compound; symmetry; theory; mean linear thermal expansion at 300 K by r2SCAN [10⁻⁶/K]
YNiZn intermetallic; P1; ML-r2SCAN, quasi-harmonic to first order; 14